Formula & Space group & Theory & Estimated band gap [eV] \\
\hline
Ni3SnO5 & P-1 & ML-HSE06 & 2.90 \\
PdSi26C27 & F-43m, #216 & ML-HSE06 & 0.42 \\
Na3TaS4 & P-421c & ML-HSE06 & 3.48 \\
Cu2PtSe3 & C2/m, #12 & ML-G0W0 with spin-orbit coupling & 0.33 \\
ZrSc24Te12S23 & Pmm2 & ML-HSEsol & 0.32 \\
LiSi2N3 & Cmc21, #36 & ML-HSE06 & 6.60 \\
Na2ThNpI4Br12 & Pc, #7 & ML-HSE06 & 1.71 \\
K2CuBiCl6 & Fm-3m, #225 & ML-HSE06 & 2.03 \\
Y2Sc2Bi2S9 & P-3c1, #165 & ML-HSEsol & 2.42 \\
KTl3Zn8In4Te16 & P1 & ML-HSE06 & 1.69 \\
LiLa(CO3)2 & C2/c & ML-HSE06 & 6.68 \\
lanthanum orthoantimonate & I41/a, #88 & ML-HSE06 & 4.70 \\
CaSnS2 & P4/mmm, #123 & ML-HSE06 & 0.24 \\
ZnSb2O3Br2 & P-1, #2 & ML-DD-r2SCANH with spin-orbit coupling & 4.52 \\
Ge2H9Br2N5 & P21/c & ML-HSE06 & 4.59 \\
Sn12H10MgO5S & C2/c, #15 & ML-HSE06 & 1.60 \\
InCaNpO6 & P-31c, #163 & ML-HSE06 & 2.91 \\
Mg15Zn7Hg3As30 & R-3, #148 & ML-HSE06 & 1.16 \\
Zn8TeSe2S5 & I-4, #82 & ML-DD-r2SCANH with spin-orbit coupling & 3.09 \\
C7H5N3O & C2/c, #15 & ML-HSE06 with spin-orbit coupling & 3.63 \\
CdCuBiOF5 & Pca21, #29 & ML-HSE06 & 4.08 \\
RbMgVO4 & Pnma, #62 & ML-GW (G₀W₀@r2SCAN) & 6.75 \\
Sc4B3 & I-43d, #220 & ML-HSE06 & 0.00 \\
Cu2AlTaO6 & R3, #146 & ML-DD-r2SCANH with spin-orbit coupling & 3.15 \\
BaSnTe2 & P21/c, #14 & ML-HSE06 & 1.61 \\
Y6Te2SeS6 & Cmm2, #35 & ML-HSE06 & 1.83 \\
Cs2CdGeTe4 & Fddd, #70 & ML-HSE06 & 1.57 \\
ZnSc2Te4 & P-42m, #111 & ML-HSE06 & 1.09 \\
Ca4SnAs4 & P-421c, #114 & ML-HSE06 & 1.16 \\
Ta2VTe4 & C2/m, #12 & ML-HSE06 & 0.00 \\
Sn2TaO6 & C2/c, #15 & ML-HSE06 & 1.87 \\
HeAs2O3 & Fd-3m, #227 & ML-HSE06 & 5.43 \\